crystal; space group; system; functional; result
lead titanium oxide PbTiO3; C2/m, #12; -; ML-DFT-r2SCAN; high-frequency dielectric constant 5.57
spinel-type ZnAl2O4(001) covered by Al3Sc(111); -; -; ML-r2SCAN+rVV10 with HSE06 band edges; n-type SBH 1.92 eV
titanium vanadium silicide TiVSi; P4/nmm, #129; -; ML-r2SCAN+rVV10; predicted band gap 0.00 eV
intermetallic CoZn2Ga; P63/mmc, #194; neutral vacant Zn site, in the zinc-rich limit; ML-DFT-r2SCAN; defect formation enthalpy ΔHf 0.69 eV